Values estimated by a neural network (not first-principles results)

At the ML-r2SCAN meta-GGA level, KLiTiSe3 in P21/m, monoclinic shows a mean electron effective mass of 1.68 electron masses.
According to ML-r2SCAN meta-GGA, SiO2/HfO2 (amorphous, oxide dipole layer with Zr/Rb = 75/25) (remark: a learned potential made the glass; this method failed a lab check; the HfO2 is largely crystalline) has a threshold shift of -0.674 V.
At the ML-r²SCAN+D4 level, KHSiO3 in Pm, monoclinic shows a predicted band gap of 5.38 eV.
At the ML-r2SCAN meta-GGA level, CeYScC2O10 in C2 shows a hole mass of 4.1 m_e.
According to ML-r²SCAN+D3, Se60Sb22Te11Ga7 glass (remark: a learned potential made the glass) has a formation energy of -0.16 eV/atom.
At the ML-r²SCAN+rVV10 level, amorphous C71Ti23Nb6 oxide (remark: a learned potential made the glass) shows a formation energy of -2.43 eV/atom.
At the ML-r²SCAN+rVV10 with HSE06 band edges level, Li_{Cd} in CdGa4Sb4Se in R3m, rhombohedral (remark: further charges may be stable) shows a transition level above valence band (0/-1) of 0.02 eV.
According to ML-r2SCAN meta-GGA, Co2Si in P-3m1, trigonal (remark: without LO-TO splitting) has a highest zone-center phonon frequency of 373 cm⁻¹.
According to ML-r2SCAN meta-GGA, NbMo5Ga6 in P2/m, monoclinic has a plasma frequency of 3.67 eV.
At the ML-r2SCAN meta-GGA level, YScZnPd in C2221, orthorhombic shows a shear modulus of 29.1 GPa.
According to ML-r²SCAN+rVV10, the (001) surface of Ba3Sc2F12 in Cmcm, orthorhombic has a surface energy of 0.62 J/m².
According to ML-r²SCAN+rVV10, Sn42Ge27S17Sb14 glass (remark: a learned potential made the glass) has a formation energy of 0.02 eV/atom.